Estimated by a model fitted to DFT

formula & functional & remark & work of separation [J m-2] \\
\hline
I4/mmm In(101) on P6/mmm YCo5(0001) & ML-predicted r2SCAN+rVV10 & - & 2.73 \\
TaRu(101) (P4/mmm) deposited on GaSe(0001) (P6$_{3}$/mmc) & ML-predicted r2SCAN+rVV10 & this method failed a lab check: work of separation & 0.9 \\
I-42d SiO2(110) on P2/c LuTaO4(010) & ML-predicted r2SCAN+rVV10 & - & 2.2 \\
Na(110) (Im$\bar{3}$m) deposited on V$_{8}$N(100) (P4$_{2}$/mnm) & ML-predicted r2SCAN+rVV10 & - & 1.34 \\
HfRu(110) (Pm$\bar{3}$m) deposited on SrMg(100) (Pm$\bar{3}$m) & ML-predicted r2SCAN+rVV10 & - & 2.38 \\
LaSn$_{3}$(110) (Pm$\bar{3}$m) deposited on IrSb$_{3}$(110) (Im$\bar{3}$) & ML-predicted r2SCAN+rVV10 & this method failed a lab check: work of separation & 1.79 \\
P63/mcm Mn5Ge3(10-10) on P63/m Nb3Se4(10-10) & ML-predicted r2SCAN+rVV10 & - & 1.43 \\
NdSe(100) (Fm$\bar{3}$m) deposited on Gd$_{2}$BiO$_{2}$(001) (I4/mmm) & ML-predicted r2SCAN+rVV10 & - & 1.76 \\
Cd(10$\bar{1}$0) (P6$_{3}$/mmc) deposited on GaAs(110) (F$\bar{4}$3m) & ML-predicted r2SCAN+rVV10 & this method failed a lab check: work of separation & 0.9 \\
TiSi$_{2}$(001) (Fddd) deposited on Sr$_{2}$NI(0001) (R$\bar{3}$m) & ML-predicted r2SCAN+rVV10 & this method failed a lab check: work of separation & 0.43 \\
P4/mmm MnPd(110) on R-3m PdCoO2(01-15) & ML-predicted r2SCAN+rVV10 & - & 2.94 \\
TaN(10$\bar{1}$1) (P$\bar{6}$m2) deposited on NbPd$_{3}$(101) (I4/mmm) & ML-predicted r2SCAN+rVV10 & - & 4.43 \\
VNi$_{3}$(101) (I4/mmm) deposited on PtIn$_{2}$(111) (Fm$\bar{3}$m) & ML-predicted r2SCAN+rVV10 & - & 3.23 \\
LaPb$_{3}$(100) (Pm$\bar{3}$m) deposited on BaCu$_{2}$O$_{2}$(001) (I4$_{1}$/amd) & ML-predicted r2SCAN+rVV10 & this method failed a lab check: work of separation & 1.61 \\
Pnma PdSi(011) on R3m GeTe(11-20) & ML-predicted r2SCAN+rVV10 & this method failed a lab check: work of separation & 1.15 \\
Ti$_{2}$AlC(0001) (P6$_{3}$/mmc) deposited on VTc(110) (Pm$\bar{3}$m) & ML-predicted r2SCAN+rVV10 & - & 5.23 \\
Pm-3m TbHg(110) on Immm Nb3B4(101) & ML-predicted r2SCAN+rVV10 & - & 3.15 \\
FePt(001) (P4/mmm) deposited on Ta$_{3}$Al$_{2}$C(100) (P4$_{1}$32) & ML-predicted r2SCAN+rVV10 & - & 4.52 \\
RuO$_{2}$(110) (P4$_{2}$/mnm) deposited on TcP$_{3}$(100) (Pnma) & ML-predicted r2SCAN+rVV10 & this method failed a lab check: work of separation & 1.91 \\
YbSi$_{2}$(11$\bar{2}$0) (P6/mmm) deposited on BiSe$_{2}$(10$\bar{1}$) (C2/m) & ML-predicted r2SCAN+rVV10 & this method failed a lab check: work of separation & 1.07 \\
Hf$_{3}$Ge$_{2}$(110) (P4/mbm) deposited on NbAs(001) (I4$_{1}$md) & ML-predicted r2SCAN+rVV10 & - & 4.48 \\
Cs(110) (Im$\bar{3}$m) deposited on ZrB$_{12}$(100) (Fm$\bar{3}$m) & ML-predicted r2SCAN+rVV10 & - & 1.26 \\
Pm-3m NdHg(111) on P-3m1 BaMg2Sb2(0001) & ML-predicted r2SCAN+rVV10 & this method failed a lab check: work of separation & 1.24 \\
P42/mnm V8N(100) on P4/mmm MnPd(001) & ML-predicted r2SCAN+rVV10 & - & 4.56 \\